Estimates, from a fitted model

# ML-estimated E_g [eV]
ZnMo0.7Te0.3O4, 3.51
K2ScPd3S6, 1.24
Co2O3, 1.51
Te0.9P0.1, 0.73
Bi1.7In0.3Se3, 0.56
Na0.99K0.01BC4O8, 4.14
Ba3CrZnSeO6, 2.26
Al5Bi3Br, 0.91
Ho2ZnSe4, 1.86
HgClO4 [Pmn2_1, No. 31], 4.84
Sr4Te7, 1.22
Yb0.7Sc0.3H3, 1.62
Sr2CrIO6, 2.11
AsSbSe3, 1.31
Sr2AlSbO6, 4.39
Ce2FeBO7, 2.32